Predictions of a model fitted to DFT for possibly hypothetical materials (not calculations).

- Sc6Zn6GaFe2Pd (P21/m): ML-r2SCAN+rVV10 volume 16.8 Å³ per atom
- Al₃In₂LiS₈ (No. 160): ML-r2SCAN+rVV10 gap slope with pressure 51 meV/GPa
- LaSrAg2Zn2 (P-3m1): ML-r2SCAN meta-GGA elastic constant (C12) 58 GPa
- Si₃AsP₂ (No. 12): ML-r2SCAN+rVV10 mean sound speed 3.28 km/s
- Co₅TaB₂ (No. 71): ML-r2SCAN meta-GGA states at the Fermi level 0.600 per eV per atom
- Ru₂WHf₃ (No. 65): ML-r2SCAN meta-GGA colour CIELAB (L*) 77.0
- Al₉Ru₂Ca (No. 191), (101̄1) surface plane: ML-r2SCAN meta-GGA tensile surface stress averaged over directions 0.70 N/m
- Ag₈Ac₈Se₈S₇O (No. 4), 300 K: ML-r2SCAN meta-GGA lattice thermal diffusivity 0.39 mm²/s
- Pd₃Te₄ (No. 12): ML-r2SCAN meta-GGA cohesive energy 3.37 eV/atom
- BiAu₂As₂ (No. 166): ML-r2SCAN+rVV10 Debye temperature 150 K
- ZnNi₃Sr₃ (No. 63): ML-r2SCAN meta-GGA reflectance (450 nm) 51.6 %
- LiRhO2 (Fd-3m): ML-r2SCAN+U and HSE06 elastic constant (C44) 56.6 GPa